Note: every value here is a machine-learned estimate of the named method's result; none was calculated or measured. Some random noise has been added.

At the estimated HSE06 level, the defect-defect binding energy for the Mn-on-Si substitution and Cl on a host lattice site on neighbouring sites in Si (Fd-3m) (remark: all defects neutral) is about 2.2 eV.
Estimated HSE06 predicts the binding energy for the nearest-neighbour pair of the Cd_Si substitutional defect and the Ba-on-Ge substitution in SiGe (F-43m) (remark: all defects neutral) to be 1.7 eV.
The estimated HSE06 result for the sequential binding energy (energy with which the preformed neutral cluster holds one further neutral interstitial) of an interstitial Mo atom added to the Sn4V complex in silicon is 1.75 eV.
Result for the defect in Si (Fd-3m) made by adding Au at an interstitial site to the vacancy-centred B3V cluster, estimated HSE06 level, incremental binding energy (separate cluster and interstitial minus the combined complex, all neutral): 5.10 eV.
Evaluating the pair binding strength (energy by which the neutral pair lies below its separate neutral constituents) for the F_Si substitutional defect and In occupying one Si site in adjacent positions in the Si lattice with estimated HSE06 gives 2.28 eV.
Evaluating the total binding energy for the vacancy-centred SbC2V cluster in Ge (Fd-3m) (remark: all defects neutral) with estimated HSE06 gives 1.71 eV.
The table lists the estimated HSE06 defect-pair binding energy for a pair of adjacent defects in germanium comprising a single S interstitial and a substitutional Re atom (remark: all defects neutral) as 1.1 eV.
Turning to a single Ta interstitial added to the S4V complex in Si, the estimated HSE06 incremental binding energy (separate cluster and interstitial minus the combined complex, all neutral) amounts to about 0.97 eV.
This section concerns the Pd_i defect added to the TeV cluster in Ge, whose neutral-interstitial binding energy in estimated HSE06 is 2.55 eV.
Here the pair binding energy (neutral charge states, negative if unbound) for germanium containing an extra W atom between lattice sites and one Hf atom in an interstitial position as nearest neighbours is given by estimated HSE06 as 1.9 eV.
In estimated HSE06, the attachment energy (one extra neutral interstitial joining a neutral cluster, positive if bound) associated with the complex formed when an extra Mo atom between lattice sites joins the vacancy-dopant cluster P4V in Si is 2.0 eV.
When a monovacancy with four Mg substituted in its first shell in germanium after capturing the Mo_i defect (remark: all defects neutral) is treated with estimated HSE06, the interstitial trapping energy is 1.97 eV.
Estimated HSE06 puts the capture energy (drop in energy on adding one neutral interstitial to the neutral cluster) for the Zr interstitial attached to a vacant site bordered by three Be in substitutional positions in Si (Fd-3m) at about 2.61 eV.
Result for a complex of W at a site normally held by Ge and one Zr atom in place of a host Si atom at nearest-neighbour separation in SiGe, ordered as zinc blende (the real alloy is random), estimated HSE06 level, binding energy (neutral pair relative to its separate neutral parts, positive if bound): 1.67 eV.
With exchange and correlation described by estimated HSE06, the total association energy (energy released when the vacancy and all dopants come together, all species neutral) for the dopant-decorated vacancy GaInV in silicon is 3.5 eV.
Result for Al substituting for Ge with an empty Si lattice site as its nearest neighbour in SiGe, estimated HSE06 level, binding energy (drop in energy from two distant neutral defects to one neutral pair): 1.4 eV.
